Formula & Symmetry & System & Method & Result \\
\hline
Tl4Ti3O8 & Cmm2 & at 300 K & ML-DFT-r2SCAN & k$_L$ (no isotope scattering) 0.89 W/(m·K) \\
NbV3Bi4S4O12 & P63/m & temperature: 300 & ML-DFT-r2SCAN & average lattice thermal conductivity κ$_L$ at 300 K without isotope scattering (Boltzmann transport equation, r2SCAN) 1.15 W/(m·K) \\
Zr$_3$Si$_{21}$As$_{16}$N$_{16}$ & P321, trigonal & - & ML-DFT-r2SCAN & average lattice thermal conductivity κ$_L$ at 300 K without isotope scattering (Boltzmann transport equation, r2SCAN) 22.0 W/(m·K) \\
ZnAl$_2$O$_4$ & Fd-3m, cubic & - & ML-DFT-r2SCAN & average lattice thermal conductivity κ$_L$ at 300 K without isotope scattering (Boltzmann transport equation, r2SCAN) 30.4 W/(m·K) \\
Na$_2$MgSn & P2$_1$/m, monoclinic & temperature: 300 & ML-DFT-r2SCAN & average lattice thermal conductivity κ$_L$ at 300 K without isotope scattering (Boltzmann transport equation, r2SCAN) 1.24 W/(m·K) \\
Cs$_2$MoSe$_4$ & Pnma, orthorhombic & temperature: 300 & ML-r2SCAN+rVV10 & average lattice thermal conductivity κ$_L$ at 300 K without isotope scattering (Boltzmann transport equation, r2SCAN) 0.36 W/(m·K) \\
Cu$_2$In$_2$TiS$_4$ & P4$_2$/mcm, tetragonal & temp. 300 K & ML-r2SCAN+rVV10 & k$_L$ (no isotope scattering) 0.58 W/(m·K) \\
BiDy(AsO4)2 & I-4m2 & at 300 K & ML-DFT-r2SCAN & k$_L$ (no isotope scattering) 4.8 W/(m·K) \\